Rough figures, taken from calculations and perturbed at random

Q: What does approximate HSE06 give for an Al–Al defect pair (Al(Hf)–Al(Hf)) in monoclinic hafnium dioxide in P21/c, No. 14?
A: The complex binding energy for neutral pair from neutral constituents (positive if bound) is 2.27 eV.

Task: estimate the approximate HSE06 result for a vacancy–H defect pair (Va(Zr)–H(i)) in monoclinic zirconium oxide in P21/c, No. 14 (remark: v_Zr can rearrange into a lower defect).
Answer: complex binding energy for EF at midgap (positive if bound) 2.33 eV